To the reader: each result here is what a machine-learned model estimates the named functional would give, not a calculation or measurement. Some random noise has been added.

Going by ML-estimated HSE06 hybrid DFT, the binding energy (positive if they attract) (between neutral defects) for a S(As)-Zr(Al) pair in zinc-blende aluminum arsenide should be 1.0 eV.
Applied to Sr on Zn's site next to interstitial S in zinc-blende ZnS (F-43m), ML-estimated HSE06 hybrid DFT gives the binding energy (positive if they attract) (between neutral defects) as about 0.8 eV.
In the ML-estimated HSE06 hybrid DFT description of the (S_Te + Ge_Cd) complex in cadmium(II) telluride, the binding energy (positive if they attract) (between neutral defects) is about 0.53 eV.
The ML-estimated HSE06 hybrid DFT functional places the pair binding energy (isolated defects minus complex) for neutral defects for substitutional Fe on the W site adjacent to an interstitial Al atom in 2H-tungsten disulphide (P6$_3$/mmc) at 1.46 eV.
Note on the S_Se-Pd_i associate in ZnSe: binding energy (neutral defects, energy cost of separating the pair) with ML-estimated HSE06 hybrid DFT is 1.0 eV.
The E_bind for neutral pair from neutral constituents (> 0 is attractive) obtained with ML-estimated HSE06 hybrid DFT for the P-Na pair (P_C–Naᵢ) in 4H-carborundum is 1.2 eV.
ML-estimated HSE06 hybrid DFT puts the complex binding energy (positive = bound) for neutral pair from neutral constituents for C_As–Ti_B in cubic boron monoarsenide at 3.50 eV.
[ML-estimated HSE06 hybrid DFT] The binding energy (positive if they attract) (between neutral defects) for a Mn-for-W substitution paired with a Sb-for-W substitution (Mn$_{\mathrm{W}}$–Sb$_{\mathrm{W}}$) in 2H-tungsten diselenide is about 0.8 eV.
Method: ML-estimated HSE06 hybrid DFT; property: binding energy of the complex (neutral pair from neutral constituents, > 0 is attractive); structure: B on La's site next to Te on O's site in hexagonal La2O3 (P-3m1); value: 1.7 eV.
[ML-estimated HSE06 hybrid DFT] The complex binding energy (positive means attraction) for neutral defects for a complex of interstitial Au and Bi incorporated on the Y sublattice in cubic yttrium(III) oxide (Ia-3) is 3.4 eV.
At the ML-estimated HSE06 hybrid DFT level, the pairing energy for neutral defects (energy released on pairing) for interstitial Mn next to interstitial Zn in zinc-blende CdTe (F-43m) is 1.3 eV.
Turning to a nearest-neighbor Zr_Ca–W_i pair in cubic CaF2, the ML-estimated HSE06 hybrid DFT binding energy (positive if they attract) (between neutral defects) amounts to -0.5 eV.
Result for Sr on Ga's site next to interstitial O in zinc-blende GaP (F-43m), ML-estimated HSE06 hybrid DFT level, E_b for neutral pair from neutral constituents (positive = bound): 0.59 eV.
When the chlorine–vacancy complex (Cl(O)–v(Y)) in cubic Y2O3 is treated with ML-estimated HSE06 hybrid DFT, the binding energy (positive if they attract) (between neutral defects) is 5.52 eV.
The ML-estimated HSE06 hybrid DFT binding energy for neutral defects (positive means attraction) for the complex formed by a Br dopant on an O site and a Cl dopant on an O site in MgO (magnesium oxide) is -0.4 eV.
The predicted binding energy (positive if they attract) (between neutral defects) for a complex of substitutional phosphorus on the gallium site and substitutional aluminum on the gallium site ($\mathrm{P_{Ga}}$–$\mathrm{Al_{Ga}}$) in gallium(III) antimonide-I, using ML-estimated HSE06 hybrid DFT, is 0.44 eV.
